Surrogate-model predictions

surrogate r2SCAN+rVV10 run on Ru(10-10) [P6_3/mmc] on a ScAs(100) [Fm-3m] substrate finished: work of separation per unit area = 3.11 J m⁻²